Machine-learning estimates, not calculations

| compound | symmetry | case | theory | migration barrier [eV] |
|---|---|---|---|---|
| bixbyite Y2O3 | Ia-3 | migration of the F interstitial, 1+ charge state | estimated r²SCAN | 1.94 |